{"compound": "Sc2Ru3Al", "space_group": "P4/mmm", "method": "ML-r2SCAN", "transverse acoustic velocity [km s⁻¹]": 3.04}
{"compound": "YPtGe", "space_group": "P-62m", "method": "ML-r2SCAN", "imaginary part of the interband dielectric function at 0.5 eV": 19.2}